- orthorhombic Y3In9Rh4NO3 (Pmc21): ML-r²SCAN shear modulus 46.1 GPa
- tetragonal Cs5Ag2PO4 (P4/nmm): ML-r²SCAN shear modulus 8.7 GPa
- trigonal Cs2Pd9Cu4Rh2Sb30 (P-31m): ML-r²SCAN shear modulus 29.4 GPa
- rhombohedral BaZr4S8 (R-3m): ML-r²SCAN shear modulus 25.3 GPa